Machine-learning estimates, not calculations

## Ho(0001) [P63/mmc]/BeSe(111)A [F-43m] stack
surrogate r2SCAN+rVV10 results
remark: this method failed a lab check: work of separation
work of separation: 2 J/m²